Estimates for ideal, clean interfaces

crystal & method & remark & interfacial work of separation [J m-2] \\
\hline
Rh$_{2}$O$_{3}$(001) (Pbcn) with a CaIn$_{2}$P$_{2}$(0001) (P6$_{3}$/mmc) overlayer & estimated r2SCAN+rVV10 & - & 2.4 \\
Mg$_{2}$Sn(111) (Fm$\bar{3}$m) with an InP(100) (F$\bar{4}$3m) overlayer & estimated r2SCAN+rVV10 & - & 1.4 \\
Fd-3m Pd13Te3(100) on Im-3m Ta(100) & estimated r2SCAN+rVV10 & - & 5.4 \\
Ga$_{2}$AsP(100) (P$\bar{4}$m2) [zincblende (110)] with an Ag(100) (Fm$\bar{3}$m) overlayer & estimated r2SCAN+rVV10 & this method failed a lab check: work of separation & 1.3 \\
SrSi$_{6}$N$_{8}$(010) (Imm2) with a RuB$_{2}$(100) (Pmmn) overlayer & estimated r2SCAN+rVV10 & this method failed a lab check: work of separation & 2.9 \\
Pt$_{3}$Si(10$\bar{1}$) (C2/m) with a Pt(111) (Fm$\bar{3}$m) overlayer & estimated r2SCAN+rVV10 & - & 3.4 \\
SrCl$_{2}$(111) (Fm$\bar{3}$m) with a MoSi$_{2}$(101) (I4/mmm) overlayer & estimated r2SCAN+rVV10 & this method failed a lab check: work of separation & 0.3 \\
Ba$_{4}$Ta$_{2}$O$_{9}$(0001) (P6$_{3}$/m) with an YVO$_{4}$(110) (I4$_{1}$/amd) overlayer & estimated r2SCAN+rVV10 & - & 0.8 \\
TiC(100) (Fm$\bar{3}$m) with a TiSi(001) (Pnma) overlayer & estimated r2SCAN+rVV10 & - & 2.5 \\
Cmce CoGe2(111) on Pnma SnSe(100) & estimated r2SCAN+rVV10 & this method failed a lab check: work of separation & 0.6 \\
ZnAs(001) (Pbca) with an Au(100) (Fm$\bar{3}$m) overlayer & estimated r2SCAN+rVV10 & this method failed a lab check: work of separation & 1.6 \\
SrMoO$_{4}$(001) (I4$_{1}$/a) with a Rb$_{2}$S$_{3}$(010) (Cmc2$_{1}$) overlayer & estimated r2SCAN+rVV10 & - & 0.5 \\
ScB$_{12}$(110) (Fm$\bar{3}$m) with a ZrGe(001) (Pnma) overlayer & estimated r2SCAN+rVV10 & - & 2.8 \\
YSi$_{2}$(001) (I4$_{1}$/amd) with a ZrRh$_{3}$(110) (Pm$\bar{3}$m) overlayer & estimated r2SCAN+rVV10 & - & 5.2 \\
AgInSe$_{2}$(101) (I$\bar{4}$2d) with a Nb$_{3}$B$_{2}$(100) (P4/mbm) overlayer & estimated r2SCAN+rVV10 & this method failed a lab check: work of separation & 2.5 \\
Im-3m Nb(110) on C2/c Li3TaO4(001) & estimated r2SCAN+rVV10 & this method failed a lab check: work of separation & 1.4 \\